Surrogate-model predictions

crystal & theory & remark & work of separation W_sep [J/m2] \\
\hline
Fd-3m ScNi2(111) on P6/mmm MgB2(10-11) & estimated r2SCAN+rVV10 & - & 3.75 \\
Au(111) [Fm-3m] grown on SrS2(112) [I4/mcm] & estimated r2SCAN+rVV10 & this method failed a lab check: work of separation & 1 \\